* Mg2Si2N3P (space group #5), V(P): ML-r2SCAN with HSE06 band edges (remark: further charges may be stable) (+/0) CTL above the VBM 2.29 eV
* IrSbTe (space group #198), F(Te): ML-r2SCAN with HSE06 band edges (remark: further charges may be stable) (+/0) CTL above the VBM 1.09 eV
* HfGe2O6 (space group #15), Nb(Hf): ML-DFT-HSE06 (remark: further charges may be stable) (+/0) CTL above the VBM 3.98 eV
* ZnZrNb2O8 (space group #3), V(O): ML-DD-RSH-CAM (remark: further charges may be stable) (+/0) CTL above the VBM 4.58 eV
* ordered Ga0.25Al0.75N (space group #215), Nd(Ga): ML-r2SCAN with HSE06 band edges (remark: further charges may be stable; 4f levels left out) (+/0) CTL above the VBM 0.64 eV
* CuAsO4 (space group #12), Mo(As): ML-DFT-HSE06 (remark: further charges may be stable) (+/0) CTL above the VBM 1.08 eV
* Mg3MoN4 (space group #31), Al(Mg): ML-DFT-HSE06 (remark: further charges may be stable) (+/0) CTL above the VBM 3.47 eV
* RbFeMo3O8 (space group #156), V(Mo): ML-DFT-HSE06 (remark: further charges may be stable) (+/0) CTL above the VBM 0.76 eV
* zinc-blende AlN, V(N): ML-r2SCAN with HSE06 band edges (remark: further charges may be stable) (+/0) CTL above the VBM 4.16 eV
* ZnCN2 (space group #14), Pt(Zn): ML-r2SCAN with HSE06 band edges (remark: further charges may be stable) (+/0) CTL above the VBM 0.90 eV
* RhSbP (space group #14), F(P): ML-r2SCAN with HSE06 band edges (remark: further charges may be stable) (+/0) CTL above the VBM 0.26 eV
* AgCuCdSiCl4 (space group #2), Mg(Cu): ML-DFT-HSE06 (remark: further charges may be stable) (+/0) CTL above the VBM 1.95 eV
* BaZr2F10 (space group #15), Mo(Zr): ML-r2SCAN with HSE06 band edges (remark: further charges may be stable) (+/0) CTL above the VBM 4.05 eV
* Ca4EuO(BO3)3 (space group #8), V(Eu): ML-DD-RSH-CAM (remark: further charges may be stable) (+/0) CTL above the VBM 2.23 eV
* ZnTe (space group F-43m), I on Te's site: ML-r2SCAN+rVV10 with HSE06 band edges (remark: further charges may be stable) (+/0) CTL above the VBM 2.28 eV
* Zn2Ti3Te8 (space group P4332), Al on Zn's site: ML-DFT-HSE06 (remark: further charges may be stable) (+/0) CTL above the VBM 0.56 eV
* Cd4OS3 (space group R3m), Sn on Cd's site: ML-r2SCAN+rVV10 with HSE06 band edges (remark: further charges may be stable) (+/0) CTL above the VBM 1.47 eV
* RaIn4SnHgP6 (space group #9), La(Hg): ML-DFT-HSE06 (remark: further charges may be stable) (+/0) CTL above the VBM 0.89 eV
* CaSn2F6 (space group P-1), La on Ca's site: ML-r2SCAN+rVV10 with HSE06 band edges (remark: further charges may be stable) (+/0) CTL above the VBM 3.31 eV
* SiC (space group #164), C(i): ML-DFT-HSE06 (remark: further charges may be stable) (+/0) CTL above the VBM 1.35 eV
* CaMg2As2 (space group P-3m1), Mg on As's site: ML-r2SCAN with HSE06 band edges (remark: further charges may be stable) (+/0) CTL above the VBM 1.23 eV
* CaMoO4 (space group P21/c), C on O's site: ML-DD-RSH-CAM (remark: further charges may be stable) (+/0) CTL above the VBM 4.90 eV
* Ag2W2O7 (space group P-1), Tb on Ag's site: ML-DD-RSH-CAM (remark: further charges may be stable; 4f levels left out) (+/0) CTL above the VBM 3.18 eV
* ordered Sn0.875Ge0.125O2 (space group #71), Pr(Sn): ML-DFT-HSE06 (remark: further charges may be stable; 4f levels left out) (+/0) CTL above the VBM 0.07 eV